Surrogate-model predictions

ML-predicted HSE06 gives the 1NN complex of one Ba atom in place of a host Hf atom with interstitial Ni in monoclinic HfO2 a fixed-charge binding energy (q = +3) of 0.35 eV.
ML-estimated HSE06 predicts that the nearest-neighbour configuration of one W atom in place of a host Ga atom and Sc at a site normally held by Ga in zinc-blende GaAs (space group F-43m) (remark: shallow levels aren't counted) has a location of ε(+3/+2) above the valence band edge of 0.16 eV.
estimated HSE06 predicts that Cl substituting for O directly beside one Se atom in place of a host O atom in α-Al2O3 has a complex binding energy with E_F at the conduction band's bottom of 0.75 eV.
estimated HSE06 gives N replacing a Sb atom beside Cl on the Sb site in zinc-blende GaSb a reaction energy gain for Cl_Sb(0) + N_Sb(0) → Cl_Sb–N_Sb(0) of 0.43 eV.
estimated HSE06 gives the Mg_Cu-Nb_Cu pair in Cu2O (space group Pn-3m) a binding energy when E_F lies at the valence band's top of -1.27 eV.
ML-estimated HSE06 gives vacancy-assisted C on O sites (with V_O) with charge +2 in tetragonal ZrO2 a migration energy of 2.13 eV.
ML-predicted HSE06 predicts that a nearest-neighbor pair of a nitrogen interstitial and a carbon atom occupying an oxygen site in β-Ga2O3 (remark: shallow levels aren't counted) has a transition level above valence band (0/-1) of 3.3 eV.
ML-estimated HSE06 predicts that the 1NN complex of N at an interstitial site with interstitial Be in HfZrO4 (space group Pc) (an ordered alloy) (remark: shallow levels aren't counted) has a transition level above valence band (+3/+1) of 2.08 eV.
surrogate HSE06 predicts that Be at a site normally held by Si with interstitial H as its nearest neighbour in quartz (SiO2) (space group P3221) has a binding energy in the neutral charge state of 6.05 eV.
ML-estimated HSE06 gives Mg substituting for B as a nearest neighbour of Sc substituting for B in h-BN (space group P63/mmc) a binding energy (positive if they attract) (Mg_B(-1) + Sc_B(0) → Mg_B–Sc_B(-1)) of 0.4 eV.
estimated HSE06 predicts that In on Cd's site next to Ti on Cd's site in sphalerite-type CdTe has a reaction energy gain for In_Cd(+1) + Ti_Cd(0) → In_Cd–Ti_Cd(+1) of 0.11 eV.
ML-estimated HSE06 gives interstitial Cr diffusion in SiC (space group F-43m) (3C, charge +2) a migration enthalpy of 3.28 eV.
surrogate r2SCAN gives interstitial Cr diffusion in Si (space group Fd-3m) (diamond-cubic, charge +1) a migration barrier of 0.79 eV.
surrogate HSE06 gives Cl on N's site next to Li on Al's site in wurtzite AlN (space group P63mc) a binding energy (positive if they attract) (Cl_N(+2) + Li_Al(-1) → Cl_N–Li_Al(+1)) of 2.26 eV.
surrogate r2SCAN predicts that N atom at an interstitial site, q = 0 in zinc-blende GaP has an activation energy for migration of 1.31 eV.
surrogate HSE06 predicts that the Ge vacancy in the first coordination shell of substitutional Re on the Ge site in germanium has a binding energy (positive if they attract) (Re_Ge(+1) + v_Ge(-2) → Re_Ge–v_Ge(-1)) of 2.77 eV.
estimated HSE06 gives the Be_In-Ni_i pair in bixbyite In2O3 (remark: shallow levels aren't counted) a +2/+1 thermodynamic level (from VBM) of 0.25 eV.
ML-HSE06 gives Na occupying one Ga site as a nearest neighbour of the Mo-on-Ga substitution in hexagonal GaN (remark: shallow levels aren't counted) a transition level below conduction band (+2/+1) of 2.91 eV.
surrogate HSE06 predicts that Lu on Y's site next to Ni on Y's site in cubic Y2O3 (space group Ia-3) has a binding energy associated with Lu_Y(+1) + Ni_Y(+1) → Lu_Y–Ni_Y(+2) of 0.2 eV.
ML-predicted r2SCAN gives P on Ti moving with a neighbouring V_Ti in TiN (space group Fm-3m) (rock-salt) a kinetic barrier to long-range diffusion of 3.7 eV.
ML-r2SCAN predicts that B atom at an interstitial site with charge +3 in GeO2 (rutile) has an activation energy for migration of 0.97 eV.